README: all listed values are machine-learned estimates of what the stated method would give and should not be cited as calculations or measurements. Some random noise has been added.

Modelling substitutional Pd on the Si site complexed with substitutional Se on the O site in alpha-quartz SiO2 with surrogate DFT-HSE06, one finds that the Eb for neutral defects (positive means attraction) is about 2.9 eV.
What does surrogate DFT-r2SCAN give for the best-site segregation energy of one Li atom in an interstitial position at the SiGe (100) face beneath a layer of La (remark: an idealized interface)? -0.49 eV.
In the case of the P-on-Si substitution at the interface of Si (100) with an overlayer of a-Nb$_{2}$O$_{5}$ (remark: an idealized interface; a learned potential made the glass), the segregation energy (dopant energy at the best interface site minus that inside the semiconductor) from surrogate DFT-r2SCAN is -0.7 eV.
Our surrogate DFT-r2SCAN estimate of the interface segregation energy for the TiIr$_{3}$/Si (100) interface with interstitial Mo (remark: an idealized interface) is -2.3 eV.
For Co (0001) on tetragonal zirconia-structured HfO$_{2}$ (001) with an amount of Mg equivalent to 2/3 ML trapped beneath the film (remark: not checked against measurements), surrogate DFT-r2SCAN gives the work of separation as 1.1 J m⁻².
If surrogate DFT-HSE06 is used for a nickel–strontium defect pair (Ni_Ga–Sr_Ga) in GaAs (gallium monoarsenide), the resulting pair binding energy for neutral defects (> 0 is attractive) is 0.85 eV.
